Wherever a method is named below, the value is a machine-learned estimate of what it would give, not a calculation or measurement. Some random noise has been added.

In the ML-r2SCAN description of the Ta(110)/C-ended antiperovskite-type Ti3AlC(111) boundary decorated with 0.50 ML of Mg (remark: not checked against measurements), the interfacial work of separation is about 1.93 J/m².
The value we adopt for the ML-r2SCAN relaxed adhesion energy (work per area to split the interface, minimized over which surface keeps the impurity) of an interface holding 0.85 ML of Cl between Au(111) and B-ended NbB2(0001) (aluminium diboride structure) (remark: not checked against measurements) is 0.6 J/m2.
We consider a complex of substitutional Cr on the Mg site and a vacancy left by a missing O atom at nearest-neighbour separation in rock-salt MgO, for which the ML-HSE06 neutral-state binding energy is 1.4 eV.
For a system consisting of the Ti(0001)/Ga-ended Ti2GaC(0001) (211 MAX structure) junction incorporating S impurities at 1.1e15 cm⁻² (remark: this method has passed no lab check, and failed one on pairs that react), the ML-r2SCAN+rVV10 work of separation (relaxed separated slabs minus the joined interface, per unit area, with the impurity on its preferred side) is 1.0 J/m2.
With the ML-HSE06 functional, the complex binding energy (sum of the two neutral formation energies minus that of the neutral pair) for a defect pair in silicon with the In_Si substitutional defect next to Nb at an interstitial site works out to 1.4 eV.
At the ML-HSE06 level, the binding energy (neutral pair relative to its separate neutral parts, positive if bound) for WSe2 (P63/mmc) with substitutional P on the W site sitting right next to interstitial Cu is about 2.2 eV.
At the ML-r2SCAN level, the interface segregation energy for one B atom in an interstitial position at the junction of HfNi2Si2 and Si(001) (remark: an idealized interface) is -3.7 eV.
The predicted work of separation (relaxed separated slabs minus the joined interface, per unit area, with the impurity on its preferred side) for Sb(0001) bonded to anti-CdI2-type Ta2C(01-11) with 4.1 atoms/nm² of N in between (remark: this method has passed no lab check, and failed one on pairs that react), using ML-r2SCAN+rVV10, is 0.6 J/m2.
As for Si3N4 (P63/m) containing a single O atom replacing N and Sb on the Si sublattice as nearest neighbours, the neutral binding energy (referenced to the two isolated neutral defects, positive if pairing is favoured) with ML-HSE06 comes out at about 1.5 eV.
What does ML-HSE06 give for the overall cluster binding energy (all species neutral, positive when more stable than the fully separated parts) of a dopant-vacancy complex of composition SiP2V in germanium? 2.71 eV.
Evaluating the defect-defect binding energy for quartz-type GeO2 with As substituting for O sitting right next to one C atom in place of a host O atom (remark: all defects neutral) with ML-HSE06 gives 2.5 eV.
ML-r2SCAN puts the segregation energy per dopant atom for the Zn interstitial in the interfacial region of amorphous Hf0.5Zr0.5O1.45N0.36/Si(001) (remark: an idealized interface; a learned potential made the glass) at -2.0 eV.
Modelling Ge (Fd-3m) containing Cu at an interstitial site attached to the S2V complex with ML-HSE06, one finds that the incremental binding energy (separate cluster and interstitial minus the combined complex, all neutral) is 2.7 eV.
Turning to the Na interstitial and one Si atom in place of a host Te atom on neighbouring sites in CdTe, the ML-HSE06 binding energy (neutral pair relative to its separate neutral parts, positive if bound) amounts to about 1.5 eV.
ML-HSE06 pairing energy (isolated neutral defects minus neutral pair, positive if bound) for a complex of an interstitial Zn atom and Zn occupying one Ca site at nearest-neighbour separation in fluorite CaF2: 1.99 eV.
This section concerns an extra Co atom between lattice sites at the boundary between Si(001) and a film of Bi (arsenic type) (remark: an idealized interface), whose interface segregation energy (referenced to the dopant inside the semiconductor, negative if the best interface site attracts it) in ML-r2SCAN is about -0.8 eV.
Applied to the Pt_i defect in the interfacial region of amorphous Ga2O3/Si(001) (remark: an idealized interface; a learned potential made the glass), ML-r2SCAN gives the interface segregation energy (referenced to the dopant inside the semiconductor, negative if the best interface site attracts it) as -0.8 eV.
